{"formula": "Sb28Ge15Se57 glass", "xc": "ML-r2SCAN with HSE06's shift", "remark": "a learned potential made the glass; this method failed a lab check", "predicted Tauc-plot optical bandgap [eV]": 1.24}
{"formula": "TiGdSbO6", "sg": "P312", "xc": "ML-r2SCAN", "remark": "without LO-TO splitting", "highest-frequency Γ mode without LO–TO splitting [cm^-1]": 701}
{"formula": "(1 1 8)-oriented CdCeRbTe3 surface", "sg": "I4_1/amd", "xc": "ML-r2SCAN+rVV10", "ionization potential [eV]": 3.88}
{"formula": "NdTiAl", "sg": "P-62m", "case": "Al and Ti on each other's sites, charge: 0", "xc": "ML-r2SCAN", "formation energy of a pair of neighbouring anti-site defects [eV]": 0.61}